Surrogate-model predictions

film of body-centered cubic W(110) on Ni3Se2(01-12) by estimated r2SCAN+rVV10 -> ideal work of separation 3.18 J/m2
Ru(0001)/scheelite-structured CaMoO4(001) by estimated r2SCAN+rVV10 (remark: this method failed a lab check: a work of adhesion's change between two substrates) -> ideal work of separation 1.07 J/m2
film of Ta2O5(111) on CaGe2O5(010) by estimated r2SCAN+rVV10 -> ideal work of separation 1.37 J/m2
film of RuB2(001) on WB(001) by estimated r2SCAN+rVV10 -> ideal work of separation 3.56 J/m2